Learned estimates of DFT results for real and hypothetical materials:

Ca3Pd2In3Ge (P-62m)
functional: ML-r2SCAN
minimum unscreened ħω_p over polarizations: 3.41 eV

Ba9La3Zn6Mo (P4/mmm, No. 123)
functional: ML-r2SCAN
minimum unscreened ħω_p over polarizations: 1.50 eV